Machine-learning estimates for possibly hypothetical materials (not calculations)

[ML-r2SCAN] NbV2Zn2Cu2IrO12 (P21/c): average electron effective mass = 4.3 m_e
[ML-r2SCAN] VW2ReO12 (P-1): average electron effective mass = 1.20 m_e